These calculated values have been blurred a little, so none is exact

{"formula": "4H-SiC", "case": "C atom occupying a Si site paired with F substituting for C", "xc": "approximate HSE06", "neutral-state association energy [eV]": 1.83}
{"formula": "monoclinic HfO2", "sg": "P21/c", "case": "complex of tin in place of one hafnium atom and yttrium in place of one hafnium atom", "xc": "approximate HSE06", "binding energy with pair and constituents neutral [eV]": 0.03}
{"formula": "HfZrO4", "sg": "Pc", "case": "Ti occupying one Hf site in the first coordination shell of the C_O substitutional defect, an ordered alloy", "xc": "approximate HSE06", "binding energy (positive if they attract) (between neutral defects) [eV]": 1.11}
{"formula": "wurtzite GaN", "sg": "P63mc", "case": "N atom at an interstitial site beside Fe replacing a Ga atom", "xc": "approximate HSE06", "neutral-state association energy [eV]": 0.98}
{"formula": "zinc-blende ZnSe", "sg": "F-43m", "case": "Al on Zn's site next to a vacancy of Zn", "xc": "approximate HSE06", "remark": "the host may rearrange around Al_Zn–v_Zn(+1)", "binding energy associated with Al_Zn(+1) + v_Zn(0) → Al_Zn–v_Zn(+1) [eV]": 0.35}
{"formula": "θ-Al2O3", "case": "vacancy on the Al sublattice as a nearest neighbour of a vacancy on the O sublattice", "xc": "approximate HSE06", "transition level above valence band (+1/0) [eV]": 0.94}
{"formula": "silicon", "case": "As_Si-F_i complex", "xc": "approximate HSE06", "binding energy (positive if they attract) (Fermi level at the valence band's top) [eV]": -0.11}
{"formula": "InGaZnO4", "sg": "P2/m", "case": "Mg_Zn substitutional defect in the first coordination shell of Ga occupying one Zn site, an ordered alloy", "xc": "approximate HSE06", "binding energy (positive if they attract) (Fermi level at the conduction band's bottom) [eV]": 0.12}